These notes report only estimates from a machine-learned model of what the named methods would give, not calculations or measurements. Some random noise has been added.

For Ni(111) on ZrO2(101) (tetragonal zirconia structure) with B impurities at 4.4e14 cm⁻² trapped beneath the film (remark: not checked against measurements), we find the ML-estimated r2SCAN work of separation (relaxed, with the impurity staying on whichever surface gives the lower energy) to be 1.69 J/m².
In ML-estimated r2SCAN, the work of separation associated with a film of Ga(010) on 4H-type SiC(11-20) with an amount of P equivalent to 1.62 ML at the interface (remark: not checked against measurements) is 0.4 J/m².
ML-estimated r2SCAN+rVV10 puts the relaxed separation work (lower of the values for leaving the impurity on the film or on the substrate) for an interface holding O impurities at 6.8e14 cm⁻² between W(110) and HfO2(110) (polar orthorhombic hafnia structure) (remark: this method failed a lab check: a work of adhesion's change between two substrates) at about 1.7 J/m2.
In ML-estimated r2SCAN, the interfacial work of separation (both surfaces relaxed, impurity retained by the one that binds it more strongly) associated with Au(111) on NiGe(011) (MnP structure) with 7.5 atoms/nm² of S between them (remark: not checked against measurements) is 0.3 J/m².
We report the ML-estimated r2SCAN+rVV10 relaxed work of separation for a film of Sc(0001) on In2O3(110) (bixbyite structure) with O at 0.27 monolayer coverage at the interface (remark: this method failed a lab check: a work of adhesion's change between two substrates) as about 5.53 J/m2.
ML-estimated r2SCAN+rVV10 predicts the interfacial work of separation for an overlayer of NiAl(110) on WSi2(001) (molybdenum disilicide structure) with a sheet density of 6.1e14 N atoms per cm² at the buried interface (remark: this method has passed no lab check, and failed one on pairs that react) to be about 2.86 J/m2.
Method: ML-estimated r2SCAN; property: work of adhesion (energy per area to part the interface into relaxed surfaces, leaving the impurity where the energy is lower); structure: the Pt(111)-on-α-cristobalite-type SiO2(101) interface carrying 11.0 atoms/nm² of S (remark: not checked against measurements); value: about 0.14 J/m2.
Within the ML-estimated r2SCAN+rVV10 approximation, the work of separation (relaxed separated slabs minus the joined interface, per unit area, with the impurity on its preferred side) for the Ru(0001)/rock salt-type SrO(001) stack with O at 5.4 atoms per nm² between the layers (remark: this method failed a lab check: a work of adhesion's change between two substrates) takes the value 0.79 J/m².
With the ML-estimated r2SCAN+rVV10 functional, the relaxed separation work (lower of the values for leaving the impurity on the film or on the substrate) for the Au(001)/LiYF4(112) (scheelite structure) junction incorporating Mn impurities at 9.9e14 cm⁻² (remark: this method failed a lab check: a work of adhesion's change between two substrates) works out to 0.8 J/m2.
